These calculated values have been blurred a little, so none is exact.

We consider the Sr-C pair (Sr<sub>Zr</sub>–C<sub>O</sub>) in baddeleyite (ZrO<sub>2</sub>), for which the approximate PBE0 binding energy E<sub>b</sub> (C<sub>O</sub><sup>+1</sup> + Sr<sub>Zr</sub><sup>-2</sup> → (C<sub>O</sub>-Sr<sub>Zr</sub>)<sup>-1</sup>, energy released on pairing) is about 0.94 eV.
For a system consisting of phosphorus substituted for arsenic at the interface of AlAs grown on GaAs(001) (1.56×10¹⁴ per cm²), the approximate HSE06 interfacial segregation energy relative to bulk AlAs is 0.06 eV.
The predicted CBO (In<sub>0.5</sub>Al<sub>0.5</sub>As relative to In<sub>0.5</sub>Ga<sub>0.5</sub>As) for the In<sub>0.5</sub>Al<sub>0.5</sub>As/In<sub>0.5</sub>Ga<sub>0.5</sub>As(001) interface, using approximate r2SCAN, is 0.67 eV.
The approximate r2SCAN change in the band offsets of In<sub>0.5</sub>Al<sub>0.5</sub>As relative to InP for boron substituted for aluminum or indium at the interface between In<sub>0.5</sub>Al<sub>0.5</sub>As and the InP(001) substrate (1.43×10¹⁴ per cm²) is about 0.0 eV.
In approximate dielectric-dependent hybrid + spin-orbit coupling, the VBO (SrZr<sub>0.5</sub>Ti<sub>0.5</sub>O<sub>3</sub> relative to SrHfO<sub>3</sub>) associated with the interface of SrZr<sub>0.5</sub>Ti<sub>0.5</sub>O<sub>3</sub> with SrHfO<sub>3</sub> (substrate: SrZr<sub>0.5</sub>Ti<sub>0.5</sub>O<sub>3</sub>(001)) is about 0.15 eV.
This section concerns the vacancy-Mg pair (V<sub>In</sub>–Mg<sub>In</sub>) in bixbyite In<sub>2</sub>O<sub>3</sub> (Ia-3, No. 206) (remark: Mg_In–v_In(-4) may not be converged), whose binding energy E<sub>b</sub> (Mg<sub>In</sub><sup>-1</sup> + V<sub>In</sub><sup>-3</sup> → (Mg<sub>In</sub>-V<sub>In</sub>)<sup>-4</sup>, energy released on pairing) in approximate HSE06 is -1.2 eV.
According to approximate HSE06, the metastable (+2/+1) double donor level above the valence band for N on O's site next to interstitial H in beta-Ga2O3 (C2/m) equals 1.20 eV.
Question: For Re migration by the vacancy mechanism in Ta (Im-3m, bcc, on Ta's site, paired with a vacancy of Ta), what is the E<sub>bind</sub> of the vacancy-impurity complex (attractive if > 0) in approximate r2SCAN? Answer: 0.24 eV.
The predicted p-type Schottky barrier height for a TaNi<sub>2</sub>/ZnTe(110) Schottky contact (remark: this method failed its lab check), using approximate r2SCAN with HSE06 band edges, is about 0.8 eV.
Entry for a Mo(100) contact to SnS monolayer (remark: the sheet didn't stay whole; this method failed a lab check: a barrier's change between two contacts, against spectra): approximate r2SCAN+rVV10 with HSE06 band edges n-type Schottky barrier height = about 0.63 eV.
System: Ga on Al's site next to Y on Al's site in alpha-Al2O3 (R-3c); functional: approximate HSE06; binding energy E<sub>b</sub> (Ga<sub>Al</sub><sup>0</sup> + Y<sub>Al</sub><sup>+1</sup> → (Ga<sub>Al</sub>-Y<sub>Al</sub>)<sup>+1</sup>, energy released on pairing): 0.2 eV.
In this work, the E<sub>m</sub> along [0 0 1] for diffusion of interstitial Ag in polar orthorhombic HfO<sub>2</sub> (Pca2<sub>1</sub>, No. 29, singly positive) at the approximate r2SCAN level is 1.25 eV.
Next is monolayer BiOCl stacked on monolayer ZrNCl (remark: this method failed a lab check: barrier for holes), where approximate r2SCAN+rVV10 with HSE06 band edges puts the VBO (ZrNCl relative to BiOCl) at about 1.2 eV.
In approximate HSE06, the metastable (+1/0) donor level above the valence band associated with Ga on Al's site next to Si on Al's site in alpha-Al2O3 (R-3c) is 6.8 eV.
Density functional theory with approximate r2SCAN+rVV10 puts the ideal work of separation for benitoite-type BaTiSi<sub>3</sub>O<sub>9</sub>(11-20) covered by orthorhombic Ru<sub>5</sub>Si<sub>3</sub>(100) (remark: this method failed a lab check: work of separation) at 1.40 J m-2.
The short answer is that the approximate r2SCAN (+1/−1) transition level above the valence band for the La-Cl pair (La<sub>Al</sub>–Cl<sub>O</sub>) in alpha-Al<sub>2</sub>O<sub>3</sub> (remark: Cl_O–La_Al(-1) has rearranged away from the named sites; the host may rearrange around Cl_O–La_Al(-1)) is 7.3 eV.
